{"compound": "orthorhombic Zn₄Ga₃Ni₉", "space_group": "No. 35", "method": "ML-r2SCAN", "bulk resistivity at room temperature [μΩ cm]": 11}
{"compound": "orthorhombic BaNiSi", "space_group": "No. 64", "method": "ML-r2SCAN", "bulk resistivity at room temperature [μΩ cm]": 66}
{"compound": "orthorhombic Sr₂Ni₂Au", "space_group": "No. 71", "method": "ML-r2SCAN", "bulk resistivity at room temperature [μΩ cm]": 19}
{"compound": "hexagonal Li₃YCu₈", "space_group": "No. 193", "method": "ML-r2SCAN", "bulk resistivity at room temperature [μΩ cm]": 14}
{"compound": "rhombohedral Nb₂Mo₂C₃", "space_group": "No. 166", "method": "ML-r2SCAN", "bulk resistivity at room temperature [μΩ cm]": 30}
{"compound": "Zr2GaC", "space_group": "P63/mmc", "method": "ML-PBEsol", "bulk resistivity at room temperature [μΩ cm]": 22}
{"compound": "tetragonal EuFe₂As₂", "space_group": "No. 139", "method": "ML-r2SCAN", "bulk resistivity at room temperature [μΩ cm]": 65}
{"compound": "hexagonal TiCr₃S₆", "space_group": "No. 182", "method": "ML-PBEsol + spin-orbit coupling", "bulk resistivity at room temperature [μΩ cm]": 119}
{"compound": "monoclinic CoPt₃Si₈", "space_group": "No. 10", "method": "ML-r2SCAN", "bulk resistivity at room temperature [μΩ cm]": 20}
{"compound": "NbTe", "space_group": "P63/mmc", "method": "ML-PBEsol + spin-orbit coupling", "bulk resistivity at room temperature [μΩ cm]": 43}
{"compound": "tetragonal SrFe₂Si₂", "space_group": "No. 139", "method": "ML-PBEsol", "bulk resistivity at room temperature [μΩ cm]": 54}
{"compound": "La3Sn", "space_group": "I4/mmm", "method": "ML-PBEsol + spin-orbit coupling", "bulk resistivity at room temperature [μΩ cm]": 79}
{"compound": "triclinic Fe₄Pt₅B", "space_group": "No. 1", "method": "ML-PBEsol + spin-orbit coupling", "bulk resistivity at room temperature [μΩ cm]": 30}
{"compound": "orthorhombic Cd₃Cu₃Rh₃Se₁₁", "space_group": "No. 69", "method": "ML-r2SCAN", "bulk resistivity at room temperature [μΩ cm]": 162}
{"compound": "hexagonal Cu₆NiGe", "space_group": "No. 187", "method": "ML-PBEsol", "bulk resistivity at room temperature [μΩ cm]": 7}
{"compound": "orthorhombic Pd₅PtSn₂", "space_group": "No. 55", "method": "ML-r2SCAN", "bulk resistivity at room temperature [μΩ cm]": 28}